Estimated by a model fitted to DFT

{"compound": "hexagonal strontium (0001)/orthorhombic zirconium monogermanide (010) stack", "method": "ML-predicted r²SCAN+rVV10", "work of separation [J/m²]": 1.6}